A fitted model's guesses for possibly hypothetical materials (not first-principles results):

ML-r²SCAN run on monoclinic O2 Se1 Y2 (C2/m) finished: shear modulus = 48 GPa